Compound; Method; Spacing [Å]
AgMg(110) on IrO2(101) (rutile structure); ML-r²SCAN+rVV10; 1.29